PdPt2Sb [P4/mmm, No. 123] by ML-r²SCAN => estimated electronic band gap 0.00 eV